# A fitted model's guesses for possibly hypothetical materials

compound  symmetry  case  theory  remark  result
AcLi$_2$KAs$_2$  P-3m1  S at an interstitial site  an ML model of the study of a defect (r2SCAN+rVV10, against HSE06's band edges)  further charges may be stable  defect formation energy (DFE) with E$_F$ at the center of the band gap, under defect-favoring growth conditions 2.06 eV
YBiTe3  R3m  Te on Bi's site, in the growth that favours it most  ML-r2SCAN with HSE06 band edges  further charges may be stable  midgap formation energy 0.76 eV
AlTlTe$_2$  I-42d  Tl vacancy  an ML model of the study of a defect (r2SCAN+rVV10, against HSE06's band edges)  further charges may be stable  defect formation energy (DFE) with E$_F$ at the center of the band gap, under defect-favoring growth conditions -0.28 eV
CsSnSe3  P-1  P on Se's site, in the growth that favours it most  ML-r2SCAN+rVV10 with HSE06 band edges  further charges may be stable  midgap formation energy 1.39 eV
Ag2CdSiTe2Se2  C2  Al on Si's site, in the growth that favours it most  ML-r2SCAN+rVV10 with HSE06 band edges  further charges may be stable  midgap formation energy 0.28 eV
Sr2SnP2  P21/c  interstitial Ni, in the growth that favours it most  ML-r2SCAN+rVV10 with HSE06 band edges  further charges may be stable  midgap formation energy 1.34 eV
Sr$_3$Se$_2$Br$_2$  R-3m  substitutional Li impurity at the Sr site  an ML model of the study of a defect (r2SCAN+rVV10, against HSE06's band edges, with one trapped carrier's self-interaction removed)  further charges may be stable  defect formation energy (DFE) with E$_F$ at the center of the band gap, under defect-favoring growth conditions 0.56 eV
Zr$_2$Cu$_2$O$_5$  P2$_1$/c  substitutional Cl impurity at the O site, at the chemical potential limit most favorable to the defect  ML-r2SCAN with HSE06 band edges  further charges may be stable  midgap formation energy 2.27 eV
Ag$_6$Li$_3$As$_3$Se$_8$S$_4$  P-1  substitutional O impurity at the Se site, at the chemical potential limit most favorable to the defect  ML-r2SCAN with HSE06 band edges  further charges may be stable  midgap formation energy 0.82 eV
silicon carbide (SiC)  P6$_3$mc  substitutional B impurity at the C site  an ML model of the study of a defect (r2SCAN+rVV10, against HSE06's band edges)  further charges may be stable  defect formation energy (DFE) with E$_F$ at the center of the band gap, under defect-favoring growth conditions 1.44 eV
PtTiO$_4$  I4$_1$md  Ti vacancy, at the chemical potential limit most favorable to the defect  ML-r2SCAN with HSE06 band edges  further charges may be stable  midgap formation energy 4.49 eV
Cs2NaAsO4  P21/m  Bi on Cs's site, in the growth that favours it most  ML-r2SCAN with HSE06 band edges  further charges may be stable  midgap formation energy 1.15 eV
calcium metagermanate (CaGeO$_3$)  Cmcm  substitutional P impurity at the Ge site  an ML model of the study of a defect (r2SCAN, against HSE06's band edges)  further charges may be stable  defect formation energy (DFE) with E$_F$ at the center of the band gap, under defect-favoring growth conditions 0.52 eV
Zn$_2$MgS$_3$  Imm2  substitutional F impurity at the S site, at the chemical potential limit most favorable to the defect  ML-r2SCAN with HSE06 band edges  further charges may be stable  midgap formation energy 1.19 eV
Ti$_3$AcNdSr$_3$O$_{12}$  R3c  substitutional Nb impurity at the Ti site  an ML model of the study of a defect (r2SCAN, against HSE06's band edges)  further charges may be stable  defect formation energy (DFE) with E$_F$ at the center of the band gap, under defect-favoring growth conditions -0.82 eV
ordered Mg$_{0.2}$Cd$_{0.8}$Te  I-4m2  substitutional La impurity at the Cd site  an ML model of the study of a defect (r2SCAN+rVV10, against HSE06's band edges, with one trapped carrier's self-interaction removed)  further charges may be stable  defect formation energy (DFE) with E$_F$ at the center of the band gap, under defect-favoring growth conditions 1.15 eV
KGaTe2  Fdd2  F on Te's site, in the growth that favours it most  ML-r2SCAN with HSE06 band edges  further charges may be stable  midgap formation energy 1.49 eV
germanium carbide (GeC)  P6$_3$mc  substitutional Sb impurity at the Ge site  an ML model of the study of a defect (r2SCAN, against HSE06's band edges)  further charges may be stable  defect formation energy (DFE) with E$_F$ at the center of the band gap, under defect-favoring growth conditions 2.08 eV
AgCaSF  Pccm  substitutional Co impurity at the Ca site  an ML model of the study of a defect (r2SCAN, against HSE06's band edges)  further charges may be stable  defect formation energy (DFE) with E$_F$ at the center of the band gap, under defect-favoring growth conditions 1.14 eV
barium peroxide (BaO$_2$)  C2/c  O vacancy, at the chemical potential limit most favorable to the defect  ML-r2SCAN+rVV10 with HSE06 band edges  further charges may be stable  midgap formation energy 0.29 eV
MoBi$_6$O$_{12}$  R-3  substitutional Ti impurity at the O site, at the chemical potential limit most favorable to the defect  ML-r2SCAN+rVV10 with HSE06 band edges  further charges may be stable  midgap formation energy 2.07 eV
ordered Zn$_{0.625}$Cd$_{0.375}$Te$_{0.875}$S$_{0.125}$  P1  substitutional Al impurity at the Zn site, at the chemical potential limit most favorable to the defect  ML-r2SCAN with HSE06 band edges  further charges may be stable  midgap formation energy 0.20 eV
double perovskite lanthanum zinc titanate  -  substitutional Pt impurity at the Ti site, at the chemical potential limit most favorable to the defect  ML-r2SCAN with HSE06 band edges  further charges may be stable  midgap formation energy 0.38 eV
CdSe  F-43m  interstitial Li  an ML model of the study of a defect (r2SCAN, against HSE06's band edges)  further charges may be stable  defect formation energy (DFE) with E$_F$ at the center of the band gap, under defect-favoring growth conditions -0.37 eV